Machine-learning estimates, not calculations

1. cubic ZnS(111)A on a Sb2Te3(0001) substrate: ML-r²SCAN+rVV10 separation work 0.26 J/m²
2. film of Be(0001) on LaGaO3(010): ML-r²SCAN+rVV10 (remark: this method failed a lab check: a work of adhesion's change between two substrates) ideal work of separation (W_sep) 2.14 J/m²
3. Fddd TiGe2(111) on P63/mmc V2AlC(0001): ML-r²SCAN+rVV10 separation work 4.02 J/m²
4. HoS(100) on a K2O(111) substrate: ML-r²SCAN+rVV10 (remark: this method failed a lab check: work of separation) separation work 0.64 J/m²
5. TaB(010) on a CaCl2(010) substrate: ML-r²SCAN+rVV10 (remark: this method failed a lab check: work of separation) separation work 0.88 J/m²
6. Fm-3m Pd(111) on P42/mnm SnO2(101): ML-r²SCAN+rVV10 (remark: this method failed a lab check: work of separation) separation work 2.07 J/m²
7. MgB2(10-10) on a Sr2NBr(10-14) substrate: ML-r²SCAN+rVV10 (remark: this method failed a lab check: work of separation) separation work 2.21 J/m²
8. tetragonal ZrO2(001) on a LaCuOSe(101) substrate: ML-r²SCAN+rVV10 separation work 0.66 J/m²
9. R-3m Bi2Te3(0001) on P63mc BeO(10-10): ML-r²SCAN+rVV10 separation work 0.27 J/m²
10. C2/m PaOBr3(10-1) on Fm-3m LiF(100): ML-r²SCAN+rVV10 separation work 0.15 J/m²
11. SrS2(112) on a SrHCl(001) substrate: ML-r²SCAN+rVV10 separation work 0.32 J/m²
12. Pm-3m NbRh3(100) on I4/mmm In(001): ML-r²SCAN+rVV10 separation work 3.08 J/m²